At 300 K, ScAsO4 (I41/amd) has an ML-estimated high-frequency dielectric constant of 3.69.